Note: every value here is a machine-learned estimate of the named method's result; none was calculated or measured. Some random noise has been added.

Checked the ML-DFT (r2SCAN) relaxed adhesion energy (work per area to split the interface, minimized over which surface keeps the impurity) for Ni₂Si (100) covered first with H at an areal density of 3.9 nm^-2 and then with Sb (0001) (remark: not checked against measurements) and got 0.81 J/m^2.
For a system consisting of Sn (100) on PtSi (111) with 3.8 atoms of O per square nanometre between them (remark: this method has passed no lab check, and failed one on pairs that react), the ML-r2SCAN+rVV10 relaxed separation work is 1.7 J/m^2.
The ML-r2SCAN+rVV10 number for the separation energy per unit area (after relaxation, impurity kept on the side that minimizes the energy) of the Re (0001)/tetragonal zirconia-structured HfO₂ (101) junction incorporating B at an areal density of 11.1 nm^-2 (remark: this method failed a lab check: a work of adhesion's change between two substrates) is about 1.3 J/m^2.
The ML-DFT (r2SCAN) prediction for the dopant segregation energy of Zr₂Rh on Ge (111) with one Zr atom in an interstitial position at the interface (remark: an idealized interface) is -3.59 eV.
Within the ML-DFT (r2SCAN) approximation, the relaxed separation work for the In (101)-on-NiSi (011) interface carrying a sheet density of 5.0e14 C atoms per cm² (remark: not checked against measurements) takes the value 1.0 J/m^2.
For the W (110)-on-Ti₂N (111) interface carrying 1/3 ML of Ti (remark: this method has passed no lab check, and failed one on pairs that react), ML-r2SCAN+rVV10 gives the work of separation (relaxed separated slabs minus the joined interface, per unit area, with the impurity on its preferred side) as 2.6 J/m^2.
Checked the ML-r2SCAN+rVV10 work of separation after relaxation for the Rh (111)/LiF (110) boundary decorated with Si at an areal density of 3.8 nm^-2 (remark: this method failed a lab check: a work of adhesion's change between two substrates) and got about 0.6 J/m^2.
Property: work of adhesion (energy per area to part the interface into relaxed surfaces, leaving the impurity where the energy is lower); system: NaF (001) covered first with 1.3e15 Mn atoms per square centimetre and then with W (110) (remark: this method failed a lab check: a work of adhesion's change between two substrates); ML-r2SCAN+rVV10 value: 0.7 J/m^2.
The ML-hybrid DFT (HSE06) data give the complex binding energy (sum of the two neutral formation energies minus that of the neutral pair) for the B adatom immediately neighbouring Sc substituting for Mo in MoSe₂ monolayer as 1.8 eV.
The ML-DFT (r2SCAN) result for the segregation energy (dopant energy at the best interface site minus that inside the semiconductor) of Ag at an interstitial site at the plane of contact between CoSi₂ (fluorite type) and Si (110) (remark: an idealized interface) is about -1.77 eV.
For the binding energy (positive if they attract) (between neutral defects) for Y on B's site next to interstitial Pt in BN (F-43m), the ML-hybrid DFT (HSE06) value is 1.7 eV.
As for Se on a host lattice site at the NbAu₂/Si (111) interface (remark: an idealized interface), the dopant segregation energy (best interface site relative to the semiconductor interior, negative if the interface is preferred) with ML-DFT (r2SCAN) comes out at -1.52 eV.
As for diamond cubic Si (Fd-3m) containing interstitial N attached to a vacancy whose nearest neighbours include two Sb, the incremental binding energy (separate cluster and interstitial minus the combined complex, all neutral) with ML-hybrid DFT (HSE06) comes out at about 2.6 eV.
